Machine-learning estimates, not calculations

InTe (110)/Pd$_2$Si (10$\bar{1}$0) junction by surrogate r2SCAN+rVV10 → interfacial work of separation 1.58 J/m²
I41md NbAs(103) on R-3c LaCuO3(11-20) by surrogate r2SCAN+rVV10 → interfacial work of separation 2.22 J/m²
Pm-3m MgPd(110) on Cmcm YSi(010) by surrogate r2SCAN+rVV10 → interfacial work of separation 2.09 J/m²
Mn$_5$Ge$_3$ (10$\bar{1}$0)/Cu$_6$Sn$_5$ (100) junction by surrogate r2SCAN+rVV10 → interfacial work of separation 1.94 J/m²
Pb(001) on TaB(111) (CrB structure) by surrogate r2SCAN+rVV10 (remark: this method has passed no lab check, and failed one on pairs that react) → interfacial work of separation 1.82 J/m²
Pb (100)/ThNi$_2$ (10$\bar{1}$1) junction by surrogate r2SCAN+rVV10 → interfacial work of separation 1.8 J/m²
Fm-3m HfO2(110) on Fm-3m Li2S(110) by surrogate r2SCAN+rVV10 → interfacial work of separation 0.98 J/m²
YNiSb (110)/Xe (100) junction by surrogate r2SCAN+rVV10 → interfacial work of separation 0.25 J/m²
P-43m Cu3TaS4(110) on Fd-3m La2Hf2O7(110) by surrogate r2SCAN+rVV10 → interfacial work of separation 0.75 J/m²
CoGe$_2$ (201)/Al (110) junction by surrogate r2SCAN+rVV10 → interfacial work of separation 2.37 J/m²
ZrH$_2$ (101)/HoTe (100) junction by surrogate r2SCAN+rVV10 → interfacial work of separation 1.23 J/m²
Os (0001)/NbO (100) junction by surrogate r2SCAN+rVV10 → interfacial work of separation 5.06 J/m²